Surrogate-model predictions

Formula & Symmetry & Case & Functional & Remark & Result \\
\hline
rhombohedral LaAlO3 & - & B_La substitution next to substitutional Si on the Al sublattice & ML-estimated HSE06 & - & binding energy of the pair in charge state +4 -0.08 eV \\
beta-Si3N4 & - & Se_N-Li_i complex & ML-predicted HSE06 & - & binding energy at E_F = the conduction band's bottom 0.3 eV \\
wurtzite ZnO & P63mc & Ti on the Zn sublattice next to substitutional Al on the Zn site & ML-estimated HSE06 & - & association energy for Al_Zn(+1) + Ti_Zn(+1) → Al_Zn–Ti_Zn(+2) -0.54 eV \\
MgO & Fm-3m & C on Mg's site next to Cu on Mg's site & ML-HSE06 & - & fixed-charge binding energy (q = -2) 0.9 eV \\
SiC & P63mc & Sn migration by the interstitial mechanism, 4H, charge -2 & estimated HSE06 & - & energy barrier for diffusion (excluding formation) 2.34 eV \\
monoclinic HfO2 & - & Ta in place of one Hf atom paired with W in place of one Hf atom & estimated HSE06 & shallow levels aren't counted & ε(+1/0) − E_V 4.5 eV \\
2H-AlN & - & complex of a vacancy on the aluminum site and an extra, interstitial cobalt atom & surrogate HSE06 & - & binding energy in the neutral charge state 6.88 eV \\
monoclinic ZrO2 & - & Mo-on-Zr substitution and the V_Zr defect side by side & ML-estimated HSE06 & shallow levels aren't counted & charge transition level (-2/-3) below the conduction band minimum 1.51 eV \\
Hf0.5Zr0.5O2 in hafnia's polar orthorhombic form, with Hf and Zr in alternate (001) planes & - & Cu on Zr's site next to S on O's site & ML-HSE06 & - & defect-pair binding energy for Cu_Zr(-1) + S_O(+6) → Cu_Zr–S_O(+5) 4.16 eV \\
bulk 2H-MoS2 & - & substitutional aluminum on the molybdenum sublattice paired with a vacant sulfur site & estimated HSE06 & - & energy lowering upon pairing, Al_Mo(-1) + v_S(0) + h⁺ → Al_Mo–v_S(0) 0.59 eV \\
diamond-cubic Ge & Fd-3m & H_i defect next to Ca at a site normally held by Ge & ML-predicted HSE06 & - & energy gain upon Ca_Ge(-2) + H_i(+1) → Ca_Ge–H_i(-1) 1.23 eV \\
wurtzite BeO & - & nearest-neighbour configuration of Zn on the Be sublattice and Sr occupying one Be site & surrogate HSE06 & - & stabilization energy of the pair in Sr_Be(0) + Zn_Be(-2) → Sr_Be–Zn_Be(-2) 0.71 eV \\
zinc-blende GaAs & - & interstitial H atom in the first coordination shell of one Li atom in an interstitial position & estimated HSE06 & - & binding energy (attraction positive) for H_i(+1) + Li_i(+1) → H_i–Li_i(+2) -0.23 eV \\
corundum (Al2O3) & - & substitutional Sc on the Al site next to substitutional Y on the Al site & surrogate HSE06 & - & binding energy (positive if they attract) (Sc_Al(0) + Y_Al(0) → Sc_Al–Y_Al(0)) 0.11 eV \\
CaF2 & - & Te_F with a neighbouring V_F with charge 0, fluorite-type & ML-predicted r2SCAN & - & hopping barrier for long-range diffusion 2.34 eV \\
c-Si & - & Ge_Si-Be_i pair & ML-estimated HSE06 & - & charge-conserving binding energy for Ge_Si(0) + Be_i(0) → Ge_Si–Be_i(0) 0.09 eV \\